Approximate values: calculated results with some random noise added.

For reference, the approximate r²SCAN metastable (1+/0) CTL above the VBM for a complex of a carbon-on-oxygen substitution and an oxygen-site vacancy in beta-gallium oxide is 1.91 eV.
We report the approximate HSE (1-/2-) CTL above the VBM for a complex of an aluminum-on-silicon substitution and an aluminum-on-silicon substitution in sinoite (disilicon dinitride oxide) as about 2.1 eV.
In approximate HSE, the conduction-band offset (AlN minus GaN) associated with the interface of AlN grown on (0001) GaN is about 1.44 eV.
Our approximate r²SCAN estimate of the lowest energy found at a separation of 4.51 Å relative to the nearest-neighbor pair (charge state +1) for a complex of an aluminum-on-gallium substitution and a tin-on-gallium substitution in monoclinic IGZO (No. 10, atomically ordered alloy) is about -0.14 eV.
The E_m in the (0 0 1) plane that approximate r²SCAN assigns to Ag(i) diffusion in corundum alumina (q = +1) is 1.3 eV.
Approximate r²SCAN | N migration by the vacancy mechanism in Al2O3 (C2/m, θ-phase, on O's site, paired with a vacancy of O, charge +1) | diffusion barrier in the (1 0 0) plane (upper limit) | 3.49 eV
Modelling 1L-MoSSe (Se side down)/Ag(100) with approximate r2SCAN+rVV10, one finds that the unrelaxed separation energy per unit area is about 1.06 J/m^2.
Note that the approximate r²SCAN (1+/0) CTL above the VBM for a complex of a phosphorus-on-silicon substitution and a carbon interstitial in 4H-silicon carbide is about 2.1 eV.
We report the approximate r2SCAN+rVV10 with HSE06 band edges conduction-band offset (film minus the substrate) for a film of BaF2(110) [Fm-3m] on Cu2ZnSiTe4(110) [I-42m] as about 3.39 eV.
As for the AlSb–In0.875Ga0.125As0.625Sb0.375 heterointerface on GaSb(001) (remark: a layer has next to no gap), the valence-band offset (first layer minus the second layer) with approximate HSE06 with spin–orbit coupling comes out at about -0.36 eV.
The table lists the approximate HSE06 with spin–orbit coupling conduction-band offset (second layer minus the first layer) for the Hg0.4375Zn0.1875Cd0.375S–Ge heterointerface on Ge(110) (remark: this method failed a lab check: barrier for electrons) as 0.64 eV.
Based on approximate HSE, the (0/1-) CTL below the CBM for a complex of antisite carbon on the silicon sublattice and a gallium-on-silicon substitution in 4H-silicon carbide is estimated at about 2.76 eV.
The E_bind for neutral pair from neutral constituents (isolated defects minus complex) obtained with approximate HSE for a complex of a carbon-on-arsenic substitution and a gallium-site vacancy in zincblende gallium arsenide (remark: C_As–v_Ga(0) can rearrange into a lower defect; the host may rearrange around C_As–v_Ga(0); C_As–v_Ga can rearrange into a lower defect; v_Ga can rearrange into a lower defect) is about 0.1 eV.
Within approximate r2SCAN+rVV10 with HSE06 band edges, the conduction-band offset (film minus the substrate) for a film of Ba3V2O8(0001) [R-3m] on LaYO3(110) [Pnma] comes to about -2.47 eV.
For reference, the approximate PBE0 acceptor ionization energy (0/1-) for a complex of a nitrogen-on-oxygen substitution and a strontium-on-hafnium substitution in ferroelectric orthorhombic hafnium oxide is about 2.8 eV.
The value we adopt for the approximate r²SCAN E_bind for (C(O)–W(Hf))^{8+} formed from C(O)^{6+} + W(Hf)^{2+} (isolated defects minus complex) of a complex of a carbon-on-oxygen substitution and a tungsten-on-hafnium substitution in monoclinic hafnium oxide (remark: the host may rearrange around C_O–W_Hf(+8); C_O–W_Hf(+8) may not be converged; C_O–W_Hf can rearrange into a lower defect; the host may rearrange around C_O(+6); C_O(+6) may not be converged) is -1.82 eV.
